Estimates, from a fitted model

# ML-estimated Debye temperature Θ_D [K]; ML-estimated compression modulus [gigapascals]; ML-estimated volume per atom [Å³]; ML-estimated fusion temperature [kelvin]; ML-estimated enthalpy of formation [eV/atom]
Sc<sub>2</sub>NiB<sub>0.1</sub>Zn<sub>0.9</sub> = 360, 100, 17.34, 1300, -0.49
HoSnAu2 = 160, 100, 20.7, 1400, -0.72
YTaHf (space group Im-3m, #229) = 190, 80, 23.8, 2000, -0.02
FeNa<sub>2</sub>Br<sub>4</sub> = 180, 20, 27.1, 730, -1.41
HfLi<sub>2</sub>N<sub>2</sub> (space group Ibam, #72) = 540, 130, 10.19, 1900, -1.33
Nb<sub>0.72</sub>Pt<sub>0.08</sub>CoSb (space group F-43m, #216) = 350, 140, 17.66, 1600, -0.35
Al17S15 = 380, 43, 20.0, 1400, -1.14
Zr<sub>0.7</sub>Pd<sub>0.3</sub>Co<sub>1.88</sub>Sn = 350, 160, 15.08, 1600, -0.45
HoPSi = 390, 100, 19.56, 1900, -1.08
AlNbCa<sub>2</sub> = 270, 43, 26.8, 1200, -0.13
BaIn2Bi2 = 140, 37, 34.0, 820, -0.51
Cu<sub>0.9</sub>N<sub>0.1</sub> (space group Fm-3m, #225) = 320, 140, 11.59, 1200, 0.09
H<sub>12</sub>AgSi<sub>3</sub>C<sub>7</sub>Rh = 290, 19, 10.96, 550, -0.06
CsPd2In9 = 180, 49, 25.5, 750, -0.34
Sm<sub>0.28</sub>Gd<sub>0.72</sub> = 170, 36, 33.1, 1400, -0.06
Sn<sub>6</sub>MgGa<sub>6</sub> = 230, 52, 24.0, 500, -0.07
Ga<sub>0.9</sub>Al<sub>0.1</sub>I<sub>2</sub> = 120, 13, 40.1, 570, -0.62
Cr<sub>2</sub>GeIr<sub>4</sub> = 310, 260, 13.86, 1800, -0.23
La<sub>0.92</sub>Ba<sub>0.08</sub>Cu<sub>0.97</sub>Sb<sub>2</sub> = 240, 70, 25.1, 1500, -0.81
SiCr2As3 (space group C2/m) = 370, 90, 16.92, 1400, -0.26
HoGdO<sub>3</sub> = 400, 150, 14.24, 2500, -3.86
Li<sub>0.88</sub>Nb<sub>3</sub>O<sub>1.41</sub>S<sub>2.59</sub> = 350, 120, 15.05, 1700, -1.63
LiNb<sub>2</sub>C = 420, 140, 14.19, 1900, -0.40
Zn2As = 260, 63, 19.16, 940, -0.17
Au<sub>6</sub>Sn<sub>3</sub>Zn<sub>4</sub>Dy<sub>3</sub>Pr<sub>2</sub> = 230, 90, 21.2, 1400, -0.71
K2CdSn = 170, 17, 37.1, 830, -0.28
O12W3Y2 = 280, 45, 16.74, 1400, -2.76
SbPb = 150, 45, 30.7, 720, -0.10
Ba2Cu2Ni(TeO)2 = 200, 56, 20.2, 1400, -1.40
Ni<sub>4</sub>KEr<sub>2</sub>As<sub>4</sub> = 260, 77, 17.63, 1600, -0.80
HoNi1.9Pd0.1P2 (holmium nickel palladium phosphide) = 400, 140, 13.95, 1900, -1.03
IrMn<sub>3</sub>P = 380, 150, 13.14, 1500, -0.42